Surrogate-model predictions

molybdenite (molybdenum disulfide) (space group P6_3/mmc), Cl(S)–Ni(Mo) pair by estimated HSE06 -> association energy (Fermi energy at the conduction band edge, positive if bound) 1.33 eV
baddeleyite (zirconia), Cl(O)–Si(O) pair by ML-predicted HSE06 -> association energy (neutral defects, positive if bound) 2.25 eV
wurtzite AlN (space group P63mc), Ca on Al's site next to interstitial Cr by estimated HSE06 -> association energy (Fermi energy at mid-gap, positive if bound) 0.94 eV
wurtzite gallium nitride (space group P6_3mc), Sc(Ga)–Na(i) pair by surrogate HSE06 -> association energy ((Sc(Ga)-Na(i)) (q = +1) formed from Sc(Ga) (q = 0) + Na(i) (q = +1), positive if bound) 0.11 eV
hafnium oxide (space group Pca2_1), Mo(Hf)–C(i) pair by estimated HSE06 -> association energy ((Mo(Hf)-C(i)) (q = +5) formed from Mo(Hf) (q = +1) + C(i) (q = +4), positive if bound) -0.38 eV
zinc-blende GaAs (space group F-43m), Ga on As's site next to Mn on Ga's site by ML-HSE06 -> association energy (Fermi energy at the conduction band edge, positive if bound) -0.21 eV
zinc-blende gallium phosphide (space group F-43m), N(i) diffusion, q=-1 by estimated r2SCAN -> migration barrier 1.48 eV
rhombohedral yttrium oxyfluoride (space group R-3m), S(i) diffusion, q=+2 by ML-estimated r2SCAN -> migration barrier 1.48 eV